{"formula": "monolayer SnS contacted by ZrTe2", "xc": "ML-r2SCAN+rVV10", "work of adhesion W_adh for rigid separation [J m-2]": 0.31}
{"formula": "monolayer GaS on NiSi2(111)", "xc": "ML-r2SCAN+rVV10", "work of adhesion W_adh for rigid separation [J m-2]": 0.30}
{"formula": "monolayer HfSe2 contacted by Bi(01-12)", "xc": "ML-r2SCAN+rVV10", "work of adhesion W_adh for rigid separation [J m-2]": 0.34}
{"formula": "monolayer GaSe contacted by PdTe2", "xc": "ML-r2SCAN+rVV10", "work of adhesion W_adh for rigid separation [J m-2]": 0.25}